Estimates, from a fitted model

For each compound: ML-estimated C11 [GPa]; ML-estimated Young's modulus [GPa]; ML-estimated shear modulus [GPa]; ML-estimated atomic volume [Å³]; ML-estimated bulk modulus K [GPa]
Ti₀.₁₃V₀.₈₇ 209 110 42.9 14.23 149
Si3Ni4MoRh 313 250 92 12.05 212
GaAsSe₄ 37.3 32 13.0 26.7 21.8
Fe2.925Cu0.081Co0.069Cr0.06Al1.84Si3O12 300 230 92 9.62 178
Gd₃NbFe₂S₉ 127 100 38.4 19.90 81
B₂Mn₀.₇₁₂O₀.₁₇₈ 517 360 152 7.81 190
Ce₂Mn₅Si₄Ge₃ 202 180 72 16.33 109
TiGe₂Ru₂ 295 220 85 14.84 193
Sr₀.₉₈Ca₀.₀₂Ru₂O₆ 208 100 38.1 13.49 91
Nb₂SnRh 267 190 68 17.27 187
ScGaMo 201 170 64 17.54 126
Ho₂Zr₂S₇ 133 100 40.9 21.4 82
CsCa0.94Tm0.06Cl3 52 32 13.1 31.7 24.4
NbPtMo [Im-3m] 409 260 96 15.95 262
HgCd 74 34 12.6 21.9 41.3
NdGeGa 128 120 48.9 21.7 81
SnZn₂ 81 66 25.6 20.9 57
Cd₁.₅Mg₀.₅Ge 93 72 28.8 22.0 57
Na₀.₀₅Ag₀.₉₅I 31.6 17 6.3 32.6 24.7
Tl₀.₃Al₀.₇ 82 41 15.3 20.9 58
KCsI₂ 25.5 14 5.6 48.4 11.4
Lu₂HfSb₃ 139 110 44.7 24.9 82
Ti₀.₃Mn₀.₇B₁.₉₇ 562 440 185 8.03 229
Nd₀.₁₅Y₀.₈₅ 68 56 22.2 33.1 38.8